Ti$_{3}$Se [P4$_{2}$/n] / ML-hybrid DFT (HSE06) / estimated E$_{g}$: 0.00 eV